Neural-network predictions for materials that may not exist (not calculations).

According to ML-r2SCAN, In₂AsP (001) with a Ga overlayer has an interface energy E_int of 0.4 J/m2.
At the ML-HSE06 level, the (100) surface of Cu3GeTe3 [P21/c] (from the bulk band edges) shows an ionization energy of 5.0 eV.
At the ML-HSE06 level, Ba2Zn(PO4)2 [C2/m] shows an electronic dielectric constant of 2.7.
According to ML-r2SCAN+rVV10, Au₂Si₃ [Pnma] has a B_0 of 116 GPa.
According to ML-r2SCAN with HSE06's shift, a-Se₇₂P₂₈ (remark: a learned potential made the glass; this method failed a lab check) has a predicted Tauc bandgap E_g of 1.7 eV.
At the ML-r2SCAN with HSE06 band edges level, Si (001) with a VPt overlayer (remark: this method failed a lab check) shows an n-type Schottky barrier of 0.6 eV.
According to ML-r2SCANh, Cu₃GaV₄O₁₄ [Pmmn] has a predicted bandgap of 0.9 eV.
According to ML-r2SCAN+rVV10, a HfZrSe₄(001) slab [C2/m] has an E_surf of 0.2 J/m2.
At the ML-r2SCAN+rVV10 level, a Ti₉GeTe₁₅(101̄3) slab [P3m1] shows a vacuum work function of 4.6 eV.
At the ML-r2SCAN with HSE06 band edges level, 3C-SiC (001) with a CaGe overlayer (remark: this method failed a lab check) shows an n-type Schottky barrier of 0.4 eV.
At the ML-r2SCAN+D3 level, a-S₅₇Se₂₆Ga₉Si₈ (remark: a learned potential made the glass) shows a predicted E_g excluding tail states of 1.7 eV.
At the ML-r2SCAN+rVV10 with HSE06 band edges level, a HoRh (110)/BaF₂ (111) Schottky contact (remark: this method failed a lab check; 4f levels left out) shows an n-type Schottky barrier of 1.9 eV.